Neither calculated nor measured, every value below is a machine-learned model's estimate of what the named method would find. Some random noise has been added.

Turning to a single vanadium atom replacing Si as a nearest neighbour of a single Sr atom replacing Si in Si (remark: all defects neutral), the estimated HSE06 pairwise binding energy amounts to 3.4 eV.
[estimated HSE06] The neutral complex binding energy for the nearest-neighbour pair of an extra Ni atom between lattice sites and a single W atom replacing Si in SiGe is 1.65 eV.
The binding energy for a complex of In on a host lattice site and the Au_i defect at nearest-neighbour separation in Si (Fd-3m) (remark: all defects neutral), according to estimated HSE06, is about 0.7 eV.
Entry for the Ru_i defect bound to the dopant-decorated vacancy SbV in silicon (remark: all defects neutral): estimated HSE06 stepwise interstitial binding energy = about 3.5 eV.
We report the estimated HSE06 neutral complex binding energy for Li occupying one Ge site and In occupying one Ge site in adjacent positions in the SiGe lattice as 1.4 eV.
The estimated HSE06 number for the neutral binding energy (referenced to the two isolated neutral defects, positive if pairing is favoured) of substitutional Mg on the Ge site adjacent to an empty Ge lattice site in SiGe, ordered as zinc blende (the real alloy is random) is about 2.4 eV.
Using estimated HSE06, we find that the defect-pair binding energy (all species neutral, positive for attraction) for the V_Si defect immediately neighbouring a single Ag atom replacing Si in SiGe is 1.5 eV.
Next is N at a site normally held by Ge immediately neighbouring an extra Cr atom between lattice sites in SiGe, ordered as zinc blende (the real alloy is random), where estimated HSE06 puts the binding energy (drop in energy from two distant neutral defects to one neutral pair) at about 2.0 eV.
Density functional theory with estimated HSE06 puts the pair binding strength (energy by which the neutral pair lies below its separate neutral constituents) for the 1NN complex of B at an interstitial site with the Ta-on-Si substitution in SiGe, ordered as zinc blende (the real alloy is random) at 1.75 eV.
With the estimated HSE06 functional, the defect-pair binding energy (all species neutral, positive for attraction) for La occupying one Si site paired with Ni at an interstitial site at nearest-neighbour distance in Si works out to 1.86 eV.
Our estimated HSE06 estimate of the incremental binding energy (separate cluster and interstitial minus the combined complex, all neutral) for the Mg4V complex in Si (Fd-3m) after capturing one B atom in an interstitial position is 4.65 eV.
The estimated HSE06 value of the binding energy (energy released when two neutral defects form a neutral pair) for the F interstitial as a nearest neighbour of one O atom in place of a host Ge atom in SiGe, ordered as zinc blende (the real alloy is random) is 2.12 eV.
The predicted binding energy (drop in energy from two distant neutral defects to one neutral pair) for silicon containing the La-on-Si substitution and Li at an interstitial site as nearest neighbours, using estimated HSE06, is about 1.5 eV.
Question: For the first-neighbour pair formed by a single Au interstitial and interstitial C in SiGe, ordered as zinc blende (the real alloy is random), what is the defect binding energy (pair and separate parts all uncharged, positive means bound) in estimated HSE06? Answer: 1.20 eV.
For Ni occupying one Si site and the Cu_Si substitutional defect in adjacent positions in the SiGe (F-43m) lattice (remark: all defects neutral), the binding energy at the estimated HSE06 level of theory is 0.55 eV.
Estimated HSE06 | a pair of adjacent defects in germanium comprising Al occupying one Ge site and the Ba_Ge substitutional defect | neutral binding energy (referenced to the two isolated neutral defects, positive if pairing is favoured) | 0.76 eV
